formula; symmetry; case; method; remark; result
Al3Ba2FeO8; P1; -; ML-r2SCAN+U and HSE06; -; maximum longitudinal piezoelectric strain coefficient 13 pC/N
In2Mg2N4Sr; Cm; -; ML-DFT (r2SCAN); -; binding energy E_pol of a hole polaron 115 meV
C9H8O4S; P-1; -; ML-r2SCAN + spin-orbit coupling; -; r²SCAN bandgap including SOC 2.5 eV
cubic Rb2Se (110)/tetragonal AgAlTe2 (103); -; -; ML-r2SCAN+rVV10; -; interface dipole -2.3 eV
H9K2Ni6Rh; Immm; -; ML-DFT (r2SCAN); -; magnetic moment 0.00 μB per atom
AgAl4Pd3Sr2; P-4m2; -; ML-DFT (r2SCAN); -; Im(ε) at 633 nm 11
Mg6NiSc5; Cmmm; -; ML-DFT (r2SCAN); -; plasma frequency along the direction where it is lowest 2.4 eV
Ag2AuBa4; C2/m; -; ML-DFT (r2SCAN); -; average interband ε₂ between 800 and 2500 nm 28
MnRuSi2; P2_1; -; ML-DFT (r2SCAN); -; density of electronic states at εF 0.38 per eV per atom
InLa3O6; Ia-3; -; ML-r2SCAN shifted to the HSE06 gap; -; optical absorption edge at 1 μm⁻¹ (direct transitions only) 3.8 eV
Mg2MnO6Pd; R-3; -; ML-r2SCAN+U; -; Debye temperature θD from the average phonon frequency 773 K
Br2CoCsKO6V2; P-42m; -; ML-r2SCAN+U shifted to the HSE06 gap; -; refractive index n in the crystallographic c direction at λ = 589 nm 1.9
orthorhombic LiC (011) on trigonal Nd2O2Se (01-11); -; -; ML-r2SCAN+rVV10 with HSE06 band edges; 4f levels left out; conduction band offset ΔEc (positive if lower in Nd2O2Se) -0.2 eV
S8Sc5Tl; C2/m; -; ML-r2SCAN+rVV10; -; vibrational contribution to the free energy at 50 K 39 meV per atom
Ge2IrNdPt; P4/nmm; -; ML-DFT (r2SCAN); -; absorptive part of the interband relative permittivity at 5 eV 9
GeHfNi; Pnma; -; ML-DFT (r2SCAN); -; elastic modulus c13 97 GPa
CaF6Ge; R-3; at 300 K; ML-DFT (r2SCAN); -; median velocity of the phonons responsible for heat conduction 2.5 km/s
hexagonal InN (11-20) on rhombohedral IrF3 (0001), lattice match 2; -; -; ML-r2SCAN+rVV10 with HSE06 band edges; -; conduction band offset ΔEc (positive if lower in IrF3) -2.3 eV
Ag2Au8Y; C2/m; -; ML-DFT (r2SCAN); -; color coordinate L* 86
Nd3SbSe3; R3c; at 300 K; ML-DFT (r2SCAN); -; phonon frequency at which cumulative κ_lat reaches 50% of the total 49 1/cm
C4Cu4F2MgN8; I-4; -; ML-DFT (r2SCAN); -; mass per unit volume 3.3 g/cm³
CaZr2Pd9; P4332; -; ML-DFT (r2SCAN); -; bulk-to-shear modulus ratio 2.3
C10Hf6O5Ti9; P-43m; -; ML-DFT (r2SCAN); -; Debye sound velocity vD 4.7 km/s
Ca3LaSb2; Immm; -; ML-r2SCAN+rVV10; -; intensity reflection coefficient at 633 nm 31 %